{"compound": "Ba2CaFe2O6", "space_group": "R-3m", "method": "ML-r²SCAN+U", "separation between the lowest conduction band and the next one of the same spin [eV]": 0.0}
{"compound": "DyFeSn", "space_group": "Pnnm", "method": "ML-r²SCAN", "remark": "4f moments left out", "μ_0M_s [T]": 0.00}
{"compound": "KRb2PaF8", "space_group": "I-4m2", "method": "ML-r²SCAN + spin-orbit coupling", "r²SCAN bandgap including SOC [eV]": 4.9}
{"compound": "CaTeO4", "space_group": "I41/amd", "method": "ML-r²SCAN", "vibrational free energy F_vib at T = 600 K [meV atom⁻¹]": -60}
{"compound": "Zn3SiN", "space_group": "Pm-3m", "method": "ML-r²SCAN", "magnetization M [μB/atom]": 0.00}
{"compound": "C10H16ClN2Se4Sb", "space_group": "P-1", "method": "ML-r²SCAN+rVV10 shifted to the HSE06 gap", "theoretical maximum power conversion efficiency of a 0.5 μm thick solar cell from direct absorption [%]": 3}
{"compound": "Cs3HgSbPbAu2", "space_group": "P212121", "method": "ML-r²SCAN+rVV10", "effective electron mass in the c direction [mₑ]": 1.0}
{"compound": "ordered Mg0.2Zn0.8Se", "space_group": "I-4", "method": "ML-r²SCAN+rVV10 and r²SCAN", "polaron binding energy for electrons [meV]": 14}